{"formula": "ZrTi6Fe3Co10", "sg": "P-1", "xc": "ML-r2SCAN", "bulk modulus [GPa]": 170}
{"formula": "DyCoO3", "sg": "Pm-3m", "xc": "ML-r2SCAN", "bulk modulus [GPa]": 237}